Estimates from a network trained on simulations (not first-principles results).

We ran ML-DFT-r2SCAN on LiPF6 (space group R-3) and found that its total IR intensity is 2870 km/mol. When Au5Li3Na2Se4O6 (space group Cmcm) is calculated with ML-DFT-r2SCAN, the total IR intensity is 6334 km/mol. When SnIn4O8 (space group R3m) is calculated with ML-DFT-r2SCAN, the total IR intensity is 8605 km/mol. When TiMg3O4 (space group P-62m) is calculated with ML-r2SCAN+U and HSE06, the total IR intensity is 5375 km/mol. We ran ML-DFT-r2SCAN on BaNH (space group Pnma) and found that its total IR intensity is 1973 km/mol. When Ta4Ba3Ra2O15 (space group P-3m1) is calculated with ML-r2SCAN and HSE06, the total IR intensity is 28700 km/mol. When Li2UTeO7 (space group Ama2) is calculated with ML-DFT-r2SCAN, the total IR intensity is 9179 km/mol. We ran ML-DFT-r2SCAN on Al2Si2O7 (space group Fd-3m) and found that its total IR intensity is 9921 km/mol.